These calculated values have been blurred a little, so none is exact.

When the In0.375Al0.625As0.3125Sb0.6875/In0.4375Ga0.5625As0.3125Sb0.6875 heterojunction grown on GaSb(001) is treated with approximate HSE06 with spin–orbit coupling, the CBM of In0.4375Ga0.5625As0.3125Sb0.6875 relative to In0.375Al0.625As0.3125Sb0.6875 is about -0.5 eV.
The approximate DFT-HSE06 (+1/0) donor level above the valence band for the F_i–Se_Si center in diamond cubic Si (Fd-3m, #227) is 1.38 eV.
Checked the approximate DFT-HSE06 (+1/0) donor level above the valence band for the V_O–Li_Be center in bromellite (BeO) and got about 4.6 eV.
The grain boundary segregation energy per defect obtained with approximate DFT-r2SCAN for a Σ3(112) grain boundary in Mo with its roomy atom taken out, in a 2-fold cell is about 0.0 eV.
Based on approximate DFT-r2SCAN, the change in band lineup (In0.5Ga0.5As minus InP) for the B-on-Ga or B-on-In substitutional defect at the interface of In0.5Ga0.5As on (001) InP (1.43×10¹⁴ per cm²) is estimated at 0.0 eV.
In approximate DFT-HSE06, the binding energy Eb (energy cost of separating the pair) for neutral defects associated with the V_Cd–Ag_Cd center in zinc-blende CdTe (remark: Ag_Cd–v_Cd can rearrange into a lower defect) is -0.12 eV.
For O_i at the Si0.75Ge0.25/Si(110) heterointerface (0.6×10¹⁴ per cm²) (remark: the alloy is an ordered stand-in), approximate DFT-r2SCAN gives the E_seg (relative to bulk Si0.75Ge0.25) as about -0.03 eV.
In this work, the binding energy Eb (energy cost of separating the pair) for Fermi energy at the valence band edge for the Zn_Al–La_Al center in alpha-Al2O3 (remark: La_Al–Zn_Al(+3) may not be converged; the host may rearrange around La_Al–Zn_Al(+3)) at the approximate DFT-HSE06 level is 0.30 eV.
